LaNi2Si2 (space group P4/nmm), neutral Si vacancy, Si-rich
functional: ML-DFT (r2SCAN)
formation energy before relaxation: 2.3 eV

NaPt4S8 (space group R-3m)
functional: ML-DFT (r2SCAN)
average acoustic velocity: 2.0 km s⁻¹

V3Zn4Ga2Ni9 (space group P4/mmm)
functional: ML-DFT (r2SCAN)
700–1350 nm absorption cross section per volume of a sphere in water in the small-particle limit: 4.9 μm²/μm³

La2AlZn4NiAg4 (space group P-6m2)
functional: ML-DFT (r2SCAN)
Debye temperature θ_D: 207 K

Cmcm magnesium dititanate (110) grown on I4/mmm Ba2ZrO4(001)
functional: ML-r2SCAN+rVV10 with HSE06 band edges
ΔE_c (MgTi2O5 relative to Ba2ZrO4): -0.9 eV

HfAg2Ga5 (space group I4/mmm)
functional: ML-DFT (r2SCAN)
interband part of Im ε(ω) at a photon energy of 5 eV: 6.2

Cd12CoRh3 (space group Pmmn)
functional: ML-DFT (r2SCAN)
interband part of Im ε(ω) at a photon energy of 0.5 eV: 75

Ba3CaLuCu7Se2S7 (space group C2/c)
functional: ML-DFT (r2SCAN)
hole effective mass along [001]: 1.5 m_0